Approximate values: calculated results with some random noise added.

Result for Ru-vacancy-assisted migration of Ru-site Ni in Ru, approximate r2SCAN level, Eb(sol–vac) (attraction positive): 0.16 eV.
This section concerns Au-vacancy-assisted migration of Au-site Al in Au, whose Eb(sol–vac) (attraction positive) in approximate r2SCAN is 0.13 eV.
For Ta-vacancy-assisted migration of Ta-site Al in bcc Ta, approximate r2SCAN gives the Eb(sol–vac) (attraction positive) as 0.35 eV.
The approximate r2SCAN result for the Eb(sol–vac) (attraction positive) of Sn migration by the vacancy mechanism in Au (Fm-3m, fcc, on Au's site, paired with a vacancy of Au) is about 0.3 eV.
According to approximate r2SCAN, the Eb(sol–vac) (attraction positive) for Mo-vacancy-assisted migration of Mo-site Ru in Mo equals 0.42 eV.
The short answer is that the approximate r2SCAN Eb(sol–vac) (attraction positive) for Al migration by the vacancy mechanism in W (Im-3m, bcc, on W's site, paired with a vacancy of W) is 0.3 eV.
Within the approximate r2SCAN approximation, the Eb(sol–vac) (attraction positive) for Ir-vacancy-assisted migration of Ir-site Pd in Ir takes the value about 0.03 eV.
For the Eb(sol–vac) (attraction positive) for Ti-vacancy-assisted migration of Ti-site Ta in hcp Ti, the approximate r2SCAN value is about 0.02 eV.
The table lists the approximate r2SCAN Eb(sol–vac) (attraction positive) for Ir-vacancy-assisted migration of Ir-site Ag in Ir as about 0.18 eV.
With approximate r2SCAN, the Eb(sol–vac) (attraction positive) for Ag migration by the vacancy mechanism in Pt (Fm-3m, fcc, on Pt's site, paired with a vacancy of Pt) is about -0.11 eV.
Property: Eb(sol–vac) (attraction positive); system: Au-vacancy-assisted migration of Au-site vanadium in Au; approximate r2SCAN value: 0.01 eV.
Note on Ta-vacancy-assisted migration of Ta-site Zr in bcc Ta: Eb(sol–vac) (attraction positive) with approximate r2SCAN is about 0.51 eV.
Density functional theory with approximate r2SCAN puts the Eb(sol–vac) (attraction positive) for Ti-vacancy-assisted migration of Ti-site Ag in hcp Ti at 0.13 eV.
In the case of Al-vacancy-assisted migration of Al-site Nb in Al, the Eb(sol–vac) (attraction positive) from approximate r2SCAN is 0.18 eV.
Entry for Ru migration by the vacancy mechanism in W (Im-3m, bcc, on W's site, paired with a vacancy of W): approximate r2SCAN Eb(sol–vac) (attraction positive) = about 0.48 eV.
The approximate r2SCAN number for the Eb(sol–vac) (attraction positive) of Ag-vacancy-assisted migration of Ag-site Zn in Ag is -0.03 eV.
Checked the approximate r2SCAN Eb(sol–vac) (attraction positive) for Ti-vacancy-assisted migration of Ti-site Ni in hcp Ti and got about 0.1 eV.
Applied to W-vacancy-assisted migration of W-site Pt in W, approximate r2SCAN gives the Eb(sol–vac) (attraction positive) as 0.77 eV.
